Estimated by a model fitted to DFT

surrogate DFT (r2SCAN) predicts that W_{i} diffusion in bixbyite In2O3 [Ia-3] (+3 charge state) has a migration barrier of 1.79 eV. estimated DFT (r2SCAN) predicts that diffusion of the As_{S}-V_{S} complex in zinc-blende ZnS [F-43m] (+1 charge state) has a migration barrier of 1.9 eV. estimated hybrid DFT (HSE06) gives C on O's site next to C on Zr's site in monoclinic ZrO2 [P21/c] (remark: shallow levels aren't counted) an ε(-2/-4) − Ev of 4.75 eV. surrogate hybrid DFT (HSE06) gives a Se_{O}-O_{i} pair in monoclinic HfO2 an Eb (Se_{O}^0 + O_{i}^-2 -> (Se_{O}-O_{i})^-2, energy released on pairing) of 0.53 eV. estimated hybrid DFT (HSE06) predicts that an O_{Si}-S_{Si} pair in diamond cubic Si [Fd-3m] has an Eb (O_{Si}^0 + S_{Si}^0 -> (O_{Si}-S_{Si})^0, energy released on pairing) of 2.82 eV. ML-hybrid DFT (HSE06) predicts that a Li_{Zn}-Si_{O} pair in InGaZnO4 [P2/m] (ordered arrangement of the alloy atoms) (remark: shallow levels aren't counted) has an ε(+5/+3) − Ev of 1.58 eV. ML-predicted hybrid DFT (HSE06) predicts that a Te_{N}-H_{i} pair in β-Si3N4 [P63/m] has an Eb (Fermi energy at mid-gap, energy released on pairing) of 0.53 eV. ML-predicted DFT (r2SCAN) gives Sr migration by the interstitial mechanism in Ge [Fd-3m] (diamond-cubic, charge +2) a migration barrier of 1.45 eV. estimated hybrid DFT (HSE06) predicts that a B_{C}-Te_{Si} pair in 4H-SiC (remark: shallow levels aren't counted) has an ε(+1/-1) − Ev of 2.85 eV. ML-predicted DFT (r2SCAN) predicts that Ru migration by the interstitial mechanism in Al2O3 [C2/m] (θ-phase, charge 0) has a migration barrier of 0.61 eV. ML-predicted hybrid DFT (HSE06) predicts that a Ga_{Si}-Sn_{Si} pair in low quartz (SiO2) (remark: shallow levels aren't counted) has an acceptor ionization energy (0/-1) of 1.58 eV. ML-predicted hybrid DFT (HSE06) predicts that Ni on Zn's site next to Te on O's site in wurtzite ZnO [P63mc] (remark: shallow levels aren't counted) has an ε(+1/0) − Ev of 0.72 eV. ML-estimated DFT (r2SCAN) predicts that Ga migration by the interstitial mechanism in GeO2 [P42/mnm] (rutile, charge +3) has a migration barrier of 0.31 eV. ML-predicted hybrid DFT (HSE06) predicts that an Ag_{In}-H_{i} pair in CuAu-type InGaAs2 (ordered arrangement of the alloy atoms) has an Eb (Fermi energy at the valence band edge, energy released on pairing) of 0.64 eV. surrogate hybrid DFT (HSE06) gives a C_{O}-Zr_{Y} pair in cubic Y2O3 an Eb (C_{O}^+6 + Zr_{Y}^+1 -> (C_{O}-Zr_{Y})^+7, energy released on pairing) of -1.27 eV. estimated hybrid DFT (HSE06) gives Nb on Ga's site next to Ta on Ga's site in β-Ga2O3 [C2/m] (remark: shallow levels aren't counted) an ε(+2/+1) − Ev of 3.33 eV. ML-estimated hybrid DFT (HSE06) predicts that Ga on Al's site next to a vacancy of La in rhombohedral LaAlO3 [R-3c] has an Eb (neutral defects, energy released on pairing) of 0.13 eV. estimated DFT (r2SCAN) predicts that I migration by the vacancy mechanism in GaAs [F-43m] (zinc-blende, on As's site, paired with a vacancy of As, charge +3) has a migration barrier of 2.61 eV. ML-estimated hybrid DFT (HSE06) gives a S_{N}-Cl_{i} pair in wurtzite AlN [P63mc] an Eb (S_{N}^+1 + Cl_{i}^+1 -> (S_{N}-Cl_{i})^+2, energy released on pairing) of -0.51 eV. ML-hybrid DFT (HSE06) gives a Re_{Ga}-H_{i} pair in alpha-GaN (remark: shallow levels aren't counted) an ε(+4/+3) − Ev of 0.09 eV. surrogate hybrid DFT (HSE06) gives Hf on Si's site next to Y on Si's site in Si2N2O [Cmc21] an Eb (Hf_{Si}^0 + Y_{Si}^+1 -> (Hf_{Si}-Y_{Si})^+1, energy released on pairing) of 0.63 eV. surrogate hybrid DFT (HSE06) gives Be on Sc's site next to Fe on Sc's site in cubic Sc2O3 [Ia-3] (remark: shallow levels aren't counted) an ε(-1/-2) − Ev of 3.47 eV. ML-estimated hybrid DFT (HSE06) gives a S_{Mo}-Se_{S} pair in 2H-MoS2 (remark: shallow levels aren't counted) an ε(-1/-2) − Ev of 1.37 eV. ML-predicted hybrid DFT (HSE06) gives a vacancy of Cd next to interstitial vanadium (V, which isn't a vacancy) in zinc-blende CdTe [F-43m] an Eb (V_{Cd}^-2 + vanadium_{i}^+2 -> (V_{Cd}-vanadium_{i})^0, energy released on pairing) of 1.68 eV. estimated hybrid DFT (HSE06) gives an Y_{B}-K_{i} pair in h-BN an Eb (neutral defects, energy released on pairing) of 1.91 eV. estimated hybrid DFT (HSE06) predicts that a V_{O}-Cl_{i} pair in periclase (MgO) (remark: shallow levels aren't counted) has an ε(+2/+1) − Ev of 2.2 eV. ML-predicted DFT (r2SCAN) predicts that diffusion of the Fe_{N}-V_{N} complex in WC-type TaN [P-6m2] has a migration barrier of 4.83 eV.